ML-r²SCAN+rVV10 gives Ag(001) on TaSi2(10−11) (C40 structure) (remark: this method failed a lab check) a work of separation W_sep of 2.26 J m⁻².
ML-r²SCAN predicts that TiTaMnRu (P4mm) has an E_f of -0.45 eV per atom.
ML-HSE predicts that the (101) surface plane of ordered Mg0.5Zn0.5Te (No. 122) (from the bulk band edges) has an E_vac − E_VBM of 6.17 eV.
ML-r²SCAN+U+rVV10 gives O5 Ta1 V1 (No. 14) (remark: without LO-TO splitting) a highest optical phonon frequency at Γ of 1070 cm-1.
ML-r²SCAN predicts that Y3 Zr4 (No. 139) has a plasma frequency of 3.19 eV.
ML-r²SCAN gives non-crystalline Zr–Ti–Si (54 at.% Zr, 39 at.% Ti and 7 at.% Si) (remark: a learned potential made the glass) an energy of formation of 0.00 eV per atom.
ML-r²SCAN+rVV10 with HSE06 band edges gives P6_3/mmc Cr2AlC(0001) on top of Fm-3m K2PtCl6(110) (remark: this method failed a lab check) a barrier height ΦBn of 0.45 eV.
ML-r²SCAN gives non-crystalline Mo–B–P (68 at.% Mo, 29 at.% B and 3 at.% P) (remark: a learned potential made the glass) an energy of formation of -0.02 eV per atom.
ML-r²SCAN+rVV10 predicts that F-43m GaSb(110) on Fm-3m BaTe(100) (remark: this method failed a lab check) has a work of separation W_sep of 0.30 J m⁻².
ML-r²SCAN+rVV10 gives amorphous Te40W32Sn28 oxide (remark: a learned potential made the glass) a Young's modulus of 56 GPa.
ML-HSE gives antisite silver on the tantalum sublattice in Ag1 O8 Ta3 (No. 72) (remark: further charges may be stable) a (0/1+) level relative to the valence band maximum of 0.27 eV.
ML-r²SCAN+rVV10 with HSE06 band edges predicts that 1L WSi2N4 on a Td-MoTe2 electrode (remark: this method failed a lab check) has a barrier height ΦBn of 1.68 eV.
ML-r²SCAN+rVV10 predicts that amorphous B55Si45 oxynitride with 59% N (remark: a learned potential made the glass) has an energy of formation of -1.62 eV per atom.
ML-r²SCAN+U and HSE06 predicts that Ga1 O1 (No. 166) has a static k value of 8.4.
ML-HSE06 with spin–orbit coupling predicts that an In0.8125Ga0.1875As/In0.5Al0.5As0.5Sb0.5 heterostructure, coherently strained to (001)-oriented In0.25Al0.75As (remark: this method failed a lab check) has a conduction-band offset (In0.5Al0.5As0.5Sb0.5 minus In0.8125Ga0.1875As) of 0.85 eV.
ML-r²SCAN+rVV10 with HSE06 band edges gives 1L GeS on an Ag(100) electrode (remark: this method failed a lab check) a barrier height ΦBn of 0.78 eV.
ML-r²SCAN+rVV10 predicts that Sc4Ti2ZnIn3Pd (R3m) has an E_f of -0.48 eV per atom.
ML-r²SCAN+rVV10 gives P6_3/mmc MoSe2(0001) on P4_2/nmc ZrO2(100) (remark: this method failed a lab check) a work of separation W_sep of 0.49 J m⁻².
ML-r²SCAN+rVV10 with HSE06 band edges predicts that P-6m2 WN(0001) on top of P6_3/mmc SrCuAs(11-20) (remark: this method failed a lab check) has a barrier height ΦBn of 0.35 eV.
ML-r²SCAN predicts that Si-B-O-N glass (cation ratio Si:B = 52:48, N/(N+O) = 0.38) (remark: a learned potential made the glass) has a low-frequency dielectric constant of 4.67.
ML-HSE06 with spin–orbit coupling gives In0.8125Al0.1875P/In0.75Ga0.25As0.625P0.375 on GaSb(001) (remark: this method failed a lab check) a conduction-band offset (In0.75Ga0.25As0.625P0.375 minus In0.8125Al0.1875P) of -0.49 eV.
ML-r²SCAN predicts that Sr2Hg4Sb4TeAs2O23 (P-1) (at 300 K) has an isotopically pure κph of 1.91 W/(m K).
ML-r²SCAN gives Ga2 Ti1 (No. 191) a resistivity ρ at 300 K of 24.1 μΩ cm.
ML-r²SCAN gives the (10-11) surface plane of F1 K1 O6 Te3 (No. 148) an E_vac − E_VBM of 6.33 eV.
ML-r²SCAN predicts that the (11-20) surface plane of Ag2 O3 Si1 (No. 194) has an E_surf of 0.58 J m⁻².
ML-HSE gives a polonium substitutional in P (No. 64) (remark: further charges may be stable) a (0/1+) level relative to the valence band maximum of 0.17 eV.
ML-r²SCAN+rVV10 predicts that I4/mcm Mo5Si3(101) on I-4 Cr3As(110) (remark: this method failed a lab check) has a work of separation W_sep of 3.83 J m⁻².
ML-r²SCAN gives the (12-1) surface plane of Co1 Ge48 Ti47 (No. 6) an E_surf of 1.45 J m⁻².
ML-r²SCAN+rVV10 predicts that Fm-3m YSe(100) on P4_2/mnm SnO2(100) (remark: this method failed a lab check) has a work of separation W_sep of 2.70 J m⁻².
ML-HSE predicts that Ga–S glass (22 at.% Ga and 78 at.% S) (remark: a learned potential made the glass) has an estimated band gap (tail states excluded) of 2.35 eV.
ML-DD-RSH-CAM gives chlorine incorporated on the sulfur sublattice in Pt1 S1 (No. 84) (remark: further charges may be stable) a (0/1+) level relative to the valence band maximum of 1.14 eV.
ML-r²SCAN with HSE06 band edges gives a vacancy on the selenium sublattice in Cd3 Se1 Te2 (No. 9) (defect formation energy minimized over growth conditions) (remark: further charges may be stable) a formation energy (EF = Eg/2) of 1.43 eV.